Calculated results with some random noise added

4H-CSi (#186), B_{Si}–H_{i} complex by approximate HSE06 → binding energy E_b (> 0 is attractive) for Fermi level in the middle of the gap 2.15 eV